Surrogate-model predictions

ML-estimated HSE06 run on 4H-SiC (P63mc), one Be atom in place of a host C atom and one O atom in place of a host C atom on neighbouring sites finished: stabilization energy of the pair in Be_C(-2) + O_C(+1) → Be_C–O_C(-1) = 1.52 eV
ML-HSE06 run on diamond cubic Si, Te on Si's site next to interstitial Li finished: binding energy (positive if they attract) (between neutral defects) = 0.43 eV
ML-estimated HSE06 run on bixbyite In2O3, Be at an interstitial site and one Si atom in place of a host In atom on neighbouring sites finished: pair binding energy at total charge +3 = 0.13 eV
ML-estimated HSE06 run on Hf0.5Zr0.5O2 in hafnia's polar orthorhombic form, with Hf and Zr in alternate (001) planes, nearest-neighbor pair of a F interstitial and K substituting for Hf finished: binding energy (positive if they attract) (between neutral defects) = 1.65 eV
estimated HSE06 run on germanium, boron in place of one germanium atom next to an extra, interstitial chlorine atom finished: fixed-charge binding energy (q = 0) = 0.67 eV
ML-estimated HSE06 run on diamond, complex of Ga on the C site and S in place of one C atom finished: reaction energy gain for Ga_C(-1) + S_C(+2) → Ga_C–S_C(+1) = 2.71 eV
surrogate HSE06 run on wurtzite GaN (P63mc), N_Ga-O_i pair finished: binding energy (attraction positive) for N_Ga(0) + O_i(0) → N_Ga–O_i(0) = 2.1 eV
ML-estimated HSE06 run on wurtzite ZnO, Ge_Zn-Fe_i pair finished: Fermi-level-dependent binding energy at mid-gap = -1.05 eV